{"formula": "C12H21NO4", "sg": "P1", "case": "at 300 K", "xc": "ML-DFT-r2SCAN", "isotopically pure lattice thermal conductivity [W/(m K)]": 1.38}
{"formula": "Tm2GeB4O11", "sg": "P2_1, No. 4", "case": "at a temperature of 300 K", "xc": "ML-DFT-r2SCAN", "isotopically pure lattice thermal conductivity [W/(m K)]": 6.4}
{"formula": "MnCrTiO7", "sg": "P-3, No. 147", "case": "at a temperature of 300 K", "xc": "ML-r²SCAN+U", "isotopically pure lattice thermal conductivity [W/(m K)]": 8.8}
{"formula": "GdNiI", "sg": "I222, No. 23", "case": "temperature: 300", "xc": "ML-r²SCAN+rVV10", "mean lattice thermal conductivity with one isotope of each element at 300 K by the Boltzmann equation in r2SCAN [W/(m K)]": 1.61}
{"formula": "ZnSc2O4 spinel", "xc": "ML-DFT-r2SCAN", "mean lattice thermal conductivity with one isotope of each element at 300 K by the Boltzmann equation in r2SCAN [W/(m K)]": 15.2}
{"formula": "CaNdAlO4", "sg": "C2/m", "case": "at 300 K", "xc": "ML-r²SCAN+U", "isotopically pure lattice thermal conductivity [W/(m K)]": 3.9}
{"formula": "Pr2Be2O5", "sg": "C2/c", "xc": "ML-DFT-r2SCAN", "mean lattice thermal conductivity with one isotope of each element at 300 K by the Boltzmann equation in r2SCAN [W/(m K)]": 2.56}
{"formula": "ordered Sn0.25Ge0.5Si0.25", "sg": "I-42d, No. 122", "xc": "ML-DFT-r2SCAN", "mean lattice thermal conductivity with one isotope of each element at 300 K by the Boltzmann equation in r2SCAN [W/(m K)]": 34}